crystal & space group & functional & remark & bandgap (r2SCAN, SOC included) [eV] \\
\hline
Ca2SrBaSi2 & P321 & ML-r2SCAN+SOC & - & 0.44 \\
C9H9NO3Te & P-1 & ML-r2SCAN+SOC & - & 2.37 \\
C26H10F2N4Te2 & P-1 & ML-r2SCAN+SOC & - & 0.41 \\
CaLa(PO4)F2 & Cc & ML-r2SCAN+SOC & - & 5.59 \\
SbPdScSe3 & P2_1/m & ML-r2SCAN+SOC & - & 0.13 \\
ZnInScTe2Se2 & P1 & ML-r2SCAN+SOC & - & 1.35 \\
NaKTeI6 & Fm-3m & ML-r2SCAN+SOC & - & 1.58 \\
AcFrS2 & R-3m & ML-r2SCAN+SOC & - & 2.91 \\
BeRaF4 & Pnma & ML-r2SCAN+SOC & - & 7.96 \\
Na3TlBr4O12 & R32 & ML-r2SCAN+SOC & - & 3.25 \\
ZnBi2F12 & P-1 & ML-r2SCAN+SOC & - & 2.85 \\
C24H16Cl4Cu2FeP8 & P-1 & ML-r2SCAN+SOC & - & 1.97 \\
SrC2O2N2 & R3c & ML-r2SCAN+SOC & - & 4.55 \\
Ga3ZnLaO7 & P2_1 & ML-r2SCAN+SOC & - & 3.28 \\
CH4CsS3 & Pnma & ML-r2SCAN+SOC & - & 2.88 \\
CsRbClF & P-1 & ML-r2SCAN+SOC & - & 5.63 \\
KSbS2 & P1 & ML-r2SCAN+SOC & - & 1.87 \\
Na3GaO3 & C2/m & ML-r2SCAN+SOC & - & 3.16 \\
C9H5BrY2OS & P-1 & ML-r2SCAN+SOC & - & 2.50 \\
LiCd2GaTe4 & I-42m & ML-r2SCAN+SOC & - & 1.45 \\
TlSc3Mg4Te2O12 & P3_221 & ML-r2SCAN+SOC & - & 2.05 \\
O16H20BrN & P2_1 & ML-r2SCAN+SOC & - & 4.13 \\
Bi2Sr3O6 & I4/mmm & ML-r2SCAN+SOC & - & 0.61 \\
Si2O3S & Cmcm & ML-r2SCAN+SOC & - & 5.00 \\
Dy9H11S8 & R-3m & ML-r2SCAN+SOC & 4f levels left out & 1.70 \\
TlAg2CsCl6 & C2/m & ML-r2SCAN+SOC & - & 1.25 \\
Cs2GeBr5F & I4mm & ML-r2SCAN+SOC & - & 1.50 \\
OsCaSrO6 & P312 & ML-r2SCAN+SOC & - & 1.47 \\
FrH2Cl3 & C2/c & ML-r2SCAN+SOC & - & 5.89 \\
La2CaSi4O12 & I-4 & ML-r2SCAN+SOC & - & 5.45 \\
BaSb2F12 & P-1 & ML-r2SCAN+SOC & - & 5.87 \\
RbTe2O5 & Pc & ML-r2SCAN+SOC & - & 2.67 \\